Estimated by a model fitted to DFT

When the Mo_Hf-Ta_Hf complex in polar orthorhombic HfO2 is calculated with ML-predicted HSE06, the binding energy associated with Mo_Hf(+1) + Ta_Hf(+1) → Mo_Hf–Ta_Hf(+2) is 0.01 eV. When interstitial carbon diffusion in Al2O3 (C2/m) (θ-phase, charge 0) is calculated with ML-estimated r2SCAN, the kinetic barrier to long-range diffusion is 1.5 eV.